formula	symmetry	case	theory	remark	result
AlP0.1875As0.8125/Al0.8125Ga0.1875As0.875Sb0.125 interface, (001) orientation, at the in-plane lattice constant of GaAs	-	-	ML-HSE06 + spin-orbit coupling	this method failed a lab check	hole barrier from the first layer into the second -0.47 eV
ZrCuIn2	I4/mmm, No. 139	(001) face	ML-BEEF-vdW, on RPBE's structures	-	adsorption energy of H by BEEF-vdW -0.13 eV
Mg2In	P-1, No. 2	(111) face	ML-r²SCAN	-	work function 3.78 eV
CuGaCrO4	P4122, No. 91	-	ML-r2SCAN+U	-	predicted band gap 0.78 eV
Mg2Rh2Zn3	C2/m	-	ML-r²SCAN	-	bulk modulus 103 GPa
LiNiAl4As2	R-3m, No. 166	-	ML-r²SCAN	-	bulk modulus 75 GPa
Hf2ZrN	Immm, No. 71	(103) face	ML-r²SCAN	-	adsorption energy of CO by r2SCAN -3.88 eV
Fr3GaF6	Fm-3m, No. 225	-	ML-r²SCAN	-	shear modulus 9.9 GPa
Fe3PtN	P-4m2, No. 115	(110) face	an ML model of the study of adsorption in HSE06+D4 (starting from r2SCAN's structures)	-	adsorption energy of Cl by HSE06+D4 -1.77 eV
Sr2Ni3RhGe2	P3m1, No. 156	-	ML-r²SCAN	-	shear modulus 35.6 GPa
K2ZrGe2O7	C2/c, No. 15	Ge diffusion via vacancies, ion charge: 3, path: the easiest	ML-r2SCAN on a learned potential's paths	-	migration barrier 1.69 eV
LaLu0.75Sc0.25O3/KSb0.5Nb0.5O3 interface, (001) orientation, at the in-plane lattice constant of KNbO3	-	-	an ML model of a dielectric-dependent hybrid + spin-orbit coupling	this method failed a lab check	electron barrier from the first layer into the second -2.68 eV
CaLa2MoO6	P21/c, No. 14	(10-1) face, from the bulk band edges	ML-HSE06	-	ionization potential 3.97 eV
rhombohedral PdCoO2(01-12)/trigonal BaSb2O6(10-12) Schottky contact	-	-	ML-r2SCAN+rVV10 with HSE06 band edges	this method failed a lab check	electron barrier 1.45 eV
Y2KI2	R-3m, No. 166	(0001) face	ML-r2SCAN+D4	-	work function 3.02 eV
amorphous B55Zn25Al20 oxide	-	-	ML-r2SCAN with HSE06's shift	a learned potential made the glass; this method failed a lab check	predicted Tauc gap 5.26 eV
CsNbAl2As2PbO12	I-42d, No. 122	-	ML-r²SCAN	-	static permittivity 14.8
Ba3Au2In	Cmmm	-	ML-r²SCAN	-	predicted band gap 0.00 eV
zinc in platinum at 700 K	-	-	ML-r²SCAN	-	free energy of segregation to grain boundaries 0.02 eV
TiV7Fe8BiAs7	P4/nmm	-	ML-r²SCAN	-	plasma frequency 2.10 eV
ZrTi2C	R-3m, No. 166	(01-18) face	ML-r²SCAN	-	surface energy 1.94 J/m²
Zr2Rh–CdZnTe2(001) interface	-	-	ML-r2SCAN with HSE06 band edges	this method failed a lab check	electron barrier 0.62 eV
LiCuInGaTe4	I-4, No. 82	-	ML-r²SCAN	-	predicted band gap 1.20 eV
Ba5Sr6PdAu7	Pmmm, No. 47	-	ML-r²SCAN	-	shear modulus 12.9 GPa